Estimates, from a fitted model

Just to confirm, the room-temperature ML-estimated atomic volume of CsErSnPbSe5 is 31 Å³ per atom.